Crystal & Theory & Interface energy [J/m²] \\
\hline
IrO2 on O-terminated diamond(111) & ML-r2SCAN & -2.97 \\
Pt3Zn on Si(110), with segregated Mg & ML-r2SCAN & -1.64 \\
Pd3Sn on AlN(10-10) & ML-r2SCAN & 2.27 \\
ErAu on Cd2SeTe(001) & ML-r2SCAN & -0.77 \\
YS on top of GaN (0001) & ML-r2SCAN & 0.72 \\
FeCo$_{2}$Si on top of AlSb (001) & ML-r2SCAN & 1.97 \\
IrSn$_{2}$ on top of AlN (000-1) & ML-r2SCAN & 2.18 \\
PtSi on top of InP (110) & ML-r2SCAN & 0.71 \\
K on BP(110) & ML-r2SCAN & 0.93 \\
AuSb$_{2}$ on top of c-BN (110) & ML-r2SCAN & 3.58 \\
YPt$_{3}$ on top of AlP (001) & ML-r2SCAN & 0.27 \\
C$_{49}$-TiSi$_{2}$ on top of Ga$_{2}$AsSb (110) & ML-r2SCAN & 1.01 \\
Ta$_{2}$AlC on top of CdTe (001) & ML-r2SCAN & 0.71 \\
Pt$_{7}$Cu on top of ZnSe (001) & ML-r2SCAN & 0.96 \\
V$_{2}$H on top of N-terminated diamond (001) & ML-r2SCAN & 1.53 \\
NiGa on top of AlGaN$_{2}$ (0001) & ML-r2SCAN & 1.45 \\
TiNi$_{2}$Ga on top of Si (111) & ML-r2SCAN & 0.06 \\
Hf$_{3}$Rh$_{5}$ on top of c-BN (001) & ML-r2SCAN & 3.74 \\
CrSi on top of Si (001), with H segregated at the interface & ML-r2SCAN & 1.66 \\
Hf$_{3}$Ge$_{2}$ on top of Cd$_{2}$SeTe (001) & ML-r2SCAN & 0.17 \\
YRh on top of InP (110) & ML-r2SCAN & -0.65 \\
RhBi on top of 4H-SiC (0001) & ML-r2SCAN & 0.87 \\
Zr3Si2 on β-Ga2O3(100) & ML-r2SCAN & -2.42 \\
MgLa on top of AlSb (001) & ML-r2SCAN & -1.30 \\